Calculated results with some random noise added

Crystal; Space group; System; Method; Binding energy with pair and constituents neutral [eV]
tungstenite (WS2); P63/mmc; N on S's site next to a vacancy of W; approximate HSE06; -0.28